Surrogate-model predictions

When trigonal IrGe<sub>4</sub>(10-11) on cubic LaZn(110) is calculated with surrogate r²SCAN+rVV10, the ideal work of separation (W<sub>sep</sub>) is 2.32 J/m².

When monoclinic NbTe<sub>2</sub>(10-1) on tetragonal SrGa<sub>4</sub>(103) is calculated with surrogate r²SCAN+rVV10, the ideal work of separation (W<sub>sep</sub>) is 0.6 J/m².

We ran surrogate r²SCAN+rVV10 on the ScPO<sub>4</sub>(100)/RuAl(110) interface (remark: this method failed a lab check: a work of adhesion's change between two substrates) and found that its separation work is 0.68 J/m².

We ran surrogate r²SCAN+rVV10 on rhombohedral LiPb(01-12) on ferroelectric orthorhombic HfO<sub>2</sub>(110) (remark: this method failed a lab check: work of separation) and found that its ideal work of separation (W<sub>sep</sub>) is 1.59 J/m².

When AlB2-type ThNi<sub>2</sub>(10-10) on orthorhombic Sb<sub>2</sub>S<sub>3</sub>(101) is calculated with surrogate r²SCAN+rVV10 (remark: this method failed a lab check: work of separation), the ideal work of separation (W<sub>sep</sub>) is 2.58 J/m².

We ran surrogate r²SCAN+rVV10 on fcc Cu(111) on fcc Pd(110) and found that its ideal work of separation (W<sub>sep</sub>) is 3.46 J/m².

We ran surrogate r²SCAN+rVV10 on rhombohedral Ga<sub>2</sub>O<sub>3</sub>(01-12) on TiSi2-type RuAl<sub>2</sub>(101) and found that its ideal work of separation (W<sub>sep</sub>) is 2.09 J/m².

When C15 HfMo<sub>2</sub>(110) on cubic ZrRu(110) is calculated with surrogate r²SCAN+rVV10, the ideal work of separation (W<sub>sep</sub>) is 4.21 J/m².

When Fm-3m LiBr(100) on R-3m LiRhO2(10-14) is calculated with surrogate r²SCAN+rVV10, the ideal work of separation (W<sub>sep</sub>) is 0.72 J/m².

When orthorhombic CaAg(010) on fcc Al(111) is calculated with surrogate r²SCAN+rVV10, the ideal work of separation (W<sub>sep</sub>) is 1.47 J/m².

When cubic TiC(100) on tetragonal FeGa<sub>3</sub>(101) is calculated with surrogate r²SCAN+rVV10 (remark: this method failed a lab check: work of separation), the ideal work of separation (W<sub>sep</sub>) is 2.13 J/m².

We ran surrogate r²SCAN+rVV10 on C15 YNi<sub>2</sub>(111) on tetragonal CoGa<sub>3</sub>(111) and found that its ideal work of separation (W<sub>sep</sub>) is 3.09 J/m².

We ran surrogate r²SCAN+rVV10 on R-3 YI3(0001) on I41/amd CaCrO4(100) and found that its ideal work of separation (W<sub>sep</sub>) is 0.27 J/m².

When the B-terminated AlB<sub>2</sub>(0001)/NiAl(110) interface is calculated with surrogate r²SCAN+rVV10 (remark: this method has passed no lab check, and failed one on pairs that react), the separation work is 3.17 J/m².

When the ε-TaN-type TaN(11−20)/K(110) interface is calculated with surrogate r²SCAN+rVV10 (remark: this method has passed no lab check, and failed one on pairs that react), the separation work is 1.09 J/m².

We ran surrogate r²SCAN+rVV10 on Fm-3m Co2FeAl(110) on Fm-3m CdO(100) (remark: this method failed a lab check: work of separation) and found that its ideal work of separation (W<sub>sep</sub>) is 1.75 J/m².